A machine-learned model estimated all of the following values to approximate the stated functional; they are not calculations or measurements. Some random noise has been added.

Entry for Be on a host lattice site and vanadium at a site normally held by Ge side by side in germanium: surrogate HSE06 pair binding strength (energy by which the neutral pair lies below its separate neutral constituents) = 0.9 eV.
Evaluating the work of separation after relaxation for the interface between Ta(110) and tetragonal zirconia-type ZrO2(101) containing 2.9e14 atoms/cm² of Zr (remark: this method failed a lab check: a work of adhesion's change between two substrates) with surrogate r2SCAN+rVV10 gives 1.15 J/m².
Method: surrogate r2SCAN; property: segregation energy per atom (most stable interface position minus a position inside the semiconductor); structure: interstitial C at the interface that Si(001) forms with Mo3Ge (remark: an idealized interface); value: -2.5 eV.
The surrogate HSE06 value of the pair binding strength (energy by which the neutral pair lies below its separate neutral constituents) for an interstitial vanadium atom directly beside one Hf atom in place of a host Ge atom in SiGe (F-43m) is 1.0 eV.
When the 1NN complex of a single F atom replacing O with a single Hf interstitial in rutile SnO2 is treated with surrogate HSE06, the association energy (energy released on pairing, with all species neutral) is -0.61 eV.
In the surrogate HSE06 description of interstitial vanadium and the Al-on-Ge substitution on neighbouring sites in quartz-type GeO2, the neutral complex binding energy is 5.32 eV.
System: an overlayer of CuAu(101) on monoclinic tungsten trioxide-type WO3(001) with 12.9 atoms of C per square nanometre at the buried interface (remark: not checked against measurements); functional: surrogate r2SCAN; relaxed work of adhesion: 0.05 J/m2.
Estimated pair binding strength (energy by which the neutral pair lies below its separate neutral constituents) for the nearest-neighbour pair of H on the O sublattice and Pt on the Hf sublattice in Hf0.5Zr0.5O2 in hafnia's polar orthorhombic form, with Hf and Zr in alternate (001) planes (surrogate HSE06): about 1.1 eV.
Checked the surrogate HSE06 capture energy (drop in energy on adding one neutral interstitial to the neutral cluster) for an extra Hf atom between lattice sites bound to the vacancy-centred B4V cluster in Si (Fd-3m) and got 5.09 eV.
